Estimated by a model fitted to DFT

A Nb dopant on a La site paired with interstitial Cu in hexagonal lanthanum sesquioxide was studied in ML-predicted HSE06 (remark: shallow levels aren't counted), where its (+1/−1) charge transition level above the VBM equals 4.46 eV.

Within surrogate HSE06, interstitial C paired with interstitial H in germanium (Ge) (remark: shallow levels aren't counted) is found to have a (0/−1) charge transition level above the VBM of 0.53 eV.